Provenance: each value below was estimated by a machine-learned model emulating the named method, and none was calculated or measured. Some random noise has been added.

For the segregation energy (final minus initial energy as the dopant leaves the semiconductor interior for the best interface site) of the amorphous Ho2Si2O7/Si(001) heterointerface hosting Al on the Si sublattice (remark: an idealized interface; a learned potential made the glass), estimated r2SCAN yields -0.3 eV.
Evaluating the minimum segregation energy (interface minus semiconductor interior, at the most favourable site) for one Ta atom in an interstitial position at the buried interface of amorphous Zr0.9Al0.1O1.95-covered Si(001) (remark: an idealized interface; a learned potential made the glass) with estimated r2SCAN gives -0.02 eV.
Question: For interstitial Cu at the junction of YZn3 and Si(110) (remark: an idealized interface), what is the interfacial segregation energy (energy at the preferred interface site, taking the semiconductor interior as zero) in estimated r2SCAN? Answer: about -1.4 eV.
Turning to the 1NN complex of the S_i defect with Mn occupying one In site in InP (F-43m) (remark: all defects neutral), the estimated HSE06 defect-defect binding energy amounts to about 1.13 eV.
As for the nearest-neighbour pair of interstitial N and the Ti_i defect in zinc-blende GaP, the pair binding strength (energy by which the neutral pair lies below its separate neutral constituents) with estimated HSE06 comes out at 3.4 eV.
For reference, the estimated r2SCAN relaxed work of separation (cost per unit area of detaching the film, with the impurity on the more favourable face) for the Cu(111)/TiN(001) (rock salt structure) boundary decorated with an amount of S equivalent to 1/3 ML (remark: not checked against measurements) is about 0.69 J/m2.
